ML-r²SCAN predicts that CaMg5Se6 (calcium magnesium selenide) in C2/m has a heat of formation of -1.6 eV/atom.
ML-r²SCAN gives Nb6Mo5Co in Immm an incompressibility of 215 GPa.
an ML model of the study of adsorption in HSE06+D4 (starting from r²SCAN's structures) predicts that the (0001) surface plane of Nb4MgSnC2 (niobium magnesium tin carbide) in P-6m2 has an adsorption energy E_ads of NH3 calculated using HSE06 with the D4 dispersion correction of -1.5 eV.
ML-r²SCAN predicts that PbLa2ZrO7 (lead lanthanum zirconium oxide) in Imma has an incompressibility of 155 GPa.
ML-r²SCAN+D3 predicts that glassy Ge29S24Te47 (remark: a learned potential made the glass) has an energy of formation of -0.1 eV/atom.
ML-HSE06 + spin-orbit coupling gives the junction between AlxGa1−xAs (x = 0.8125) and In0.5Al0.4375Ga0.0625As grown on InP(001) (remark: this method failed a lab check) a conduction band offset E_c(In0.5Al0.4375Ga0.0625As) − E_c(Al0.8125Ga0.1875As) of -0.2 eV.
ML-r²SCAN gives a BiMnSbSe2S2(100) slab in P21 (from the bulk band edges) an ionization energy of 5.4 eV.
ML-r²SCAN predicts that an isolated Sn impurity in Ag in P63/mmc has a heat of solution with respect to the pure elemental solute of 0.0 eV.
ML-BEEF-vdW, on RPBE's structures predicts that the (001) surface of Si4Ag3Ga5 in Cm has an adsorption energy ΔE_ads of OH calculated with the BEEF-vdW functional of -0.3 eV.
an ML model of the study of a defect (r²SCAN+rVV10, against HSE06's band edges) gives a Zr_In center in ordered CuIn0.5Al0.5Te2 in I-4 (remark: further charges may be stable) an energy of formation of the defect with the Fermi energy at the gap centre, in the growth limit that favours it of 1.6 eV.
ML-r²SCAN+rVV10 predicts that a stack of two InSiSe3 monolayers (remark: this method failed a lab check) has a work of separation W_sep of 0.25 J m⁻².
ML-r²SCAN+rVV10 with HSE06 band edges predicts that a N_Te center in CdAl2Te4 (cadmium aluminum telluride) in I-4 (in the growth environment that most promotes this defect) (remark: further charges may be stable) has a defect formation energy with E_F halfway between the VBM and CBM of 2.6 eV.
ML-r²SCAN with HSE06's shift gives amorphous B48Al28As24 oxynitride with 50% N (remark: a learned potential made the glass; this method failed a lab check) an estimated optical band gap (Tauc) of 4.0 eV.
ML-r²SCAN gives Mg2NiSn in P63/mmc a heat of formation of -0.2 eV/atom.
an ML model of the study of adsorption in HSE06 (starting from r²SCAN's structures) gives an intermetallic ScPt5Ga2(101) slab in P4/mmm a sulfur adsorption energy calculated with the HSE06 hybrid functional of -1.6 eV.
an ML model of a dielectric-dependent hybrid + spin-orbit coupling gives the junction between β-Al0.75In0.5Ga0.75O3 and β-(InxGa1−x)2O3 (x = 0.25) grown on β-Al1.25In0.5Ga0.25O3(010) (remark: this method failed a lab check) a valence band offset E_v(β-Al0.75In0.5Ga0.75O3) − E_v(β-In0.5Ga1.5O3) of 0.0 eV.